In place of calculations or measurements, all entries below give a machine-learned model's estimate of what the named method would yield. Some random noise has been added.

Going by ML-predicted r2SCAN, the segregation energy (negative when the best interface site is more stable than a site inside the semiconductor) for Co at an interstitial site sitting between the PdCu3 film and the SiGe(110) surface (remark: an idealized interface) should be -1.7 eV.
Entry for the Ti_i defect at the plane of contact between VIr and Si(001) (remark: an idealized interface): ML-predicted r2SCAN dopant segregation energy (best interface site relative to the semiconductor interior, negative if the interface is preferred) = about -1.8 eV.
For S at a site normally held by Si at the boundary between Si(001) and a film of Y5Ge3 (remark: an idealized interface), the ML-predicted r2SCAN interface segregation energy (referenced to the dopant inside the semiconductor, negative if the best interface site attracts it) is about -3.83 eV.
We consider a substitutional As atom at the interface of Si(001) with an overlayer of Gd (remark: an idealized interface), for which the ML-predicted r2SCAN segregation energy (final minus initial energy as the dopant leaves the semiconductor interior for the best interface site) is -2.4 eV.
For a system consisting of In on Si(110) with Se on a host lattice site at the interface (remark: an idealized interface), the ML-predicted r2SCAN interface segregation energy is about -2.08 eV.
The ML-predicted r2SCAN prediction for the dopant segregation energy (positive if the dopant prefers the semiconductor interior to every interface site) of Al on a host lattice site at the boundary between Si(110) and a film of YZn3 (remark: an idealized interface) is -1.0 eV.
The ML-predicted r2SCAN result for the best-site segregation energy of substitutional As on the Si site in the interfacial region of GdSi2/Si(110) (remark: an idealized interface) is -1.44 eV.
With the ML-predicted r2SCAN functional, the segregation energy for the C interstitial at an interface site in the Ir (fcc)/SiGe(110) stack (remark: an idealized interface) works out to -3.4 eV.
Our ML-predicted r2SCAN estimate of the interfacial dopant segregation energy for an interface between Gd3Si5 and SiGe(001) containing the Pt_i defect (remark: an idealized interface) is -4.0 eV.
